ML-r2SCAN with HSE06's shift predicts that 74.4ZrO2·22Ta2O5·3.7HfO2 glass (remark: a learned potential made the glass; this method failed a lab check) has an estimated Tauc gap of 4.8 eV.
ML-DFT-r2SCAN predicts that La3SbCu2 (P4/mmm, tetragonal) has a plasma frequency of 3.4 eV.
ML-DFT-r2SCAN predicts that the (10-11) surface of Rh2O3 (R-3c) (from the bulk band edges) has an ionization potential of 5.7 eV.
ML-r2SCAN+rVV10 gives YGaO3(001) (Pnma, orthorhombic) a surface energy of 1.8 J/m².
ML-DFT-r2SCAN gives Pb4OF6 (P2_12_12_1, orthorhombic) a hole mass of 7 m_e.
ML-r2SCAN+U+rVV10 predicts that Cs2TcCl6 (Fm-3m, cubic) has a hole mass of 4 m_e.
ML-r2SCAN with HSE06's shift gives Ag34Sn7Ge7Te52 glass (remark: a learned potential made the glass; this method failed a lab check) an estimated Tauc gap of 0.5 eV.
ML-DFT-r2SCAN gives La3Bi2Se (P-3m1, trigonal) an estimated band gap of 0.0 eV.
ML-DFT-r2SCAN gives Ta4NbB6Ir6Au2 (Pmma, orthorhombic) a plasma frequency of 3.5 eV.
ML-DFT-r2SCAN predicts that amorphous P43Y36B21 oxynitride with 20% N (remark: a learned potential made the glass) has a static dielectric constant of 10.
ML-DFT-r2SCAN predicts that CaSnF6(11-20) (R-3m, rhombohedral) (from the bulk band edges) has an ionization potential of 10.4 eV.
ML-DFT-r2SCAN gives BaPd(NO2)4·H2O (P2_1/c, monoclinic) a static dielectric constant of 6.4.
ML-DFT-r2SCAN gives SmPO4 (I4_1/acd, tetragonal) a hole mass of 4 m_e.
ML-r2SCAN with HSE06 band edges gives Pd on Te's site in Cu2HfTe2Se (C2/m) (in the growth that favours it most) (remark: further charges may be stable) a formation energy with Fermi level in mid gap of 2.0 eV.
ML-DFT-r2SCAN predicts that YV6Sn6 (P4/mmm, tetragonal) has a plasma frequency of 1.9 eV.
ML-r2SCAN+U predicts that Si and V on each other's sites in VSiO(TiO4)2 (P4/ncc, tetragonal) (charge: 0) has an energy to exchange two nearby atoms of 1.4 eV.
ML-RPBE gives Zr11Sc3Te2N10(01-13) (P-3m1, trigonal) an adsorption energy of O by RPBE of -2.5 eV.
ML-DFT-r2SCAN predicts that Hf5ScSb3 (P6_3/mcm, hexagonal) has a bulk modulus of 120 GPa.
ML-DFT-r2SCAN gives Hf and Mn on each other's sites in HfMnO4 (P1, triclinic) (charge: 0) an energy to exchange two nearby atoms of 0.7 eV.
ML-DFT-r2SCAN gives AlPHS3 (C2/m) a mean electron effective mass of 0.5 electron masses.
ML-DFT-HSE06 gives arsenic on the silicon site in SiSe2 (P2_1/c, monoclinic) (remark: further charges may be stable) a transition level above valence band (+1/0) of 1.2 eV.
ML-DFT-r2SCAN gives La2NbZn2 (C2/m, monoclinic) a bulk modulus of 54 GPa.
ML-r2SCAN+rVV10 gives ScH2 (Pnma) an estimated band gap of 0.0 eV.
ML-r2SCAN+rVV10 gives AlTl11AgGe3F27 (P-3, trigonal) a formation energy of -2.4 eV per atom.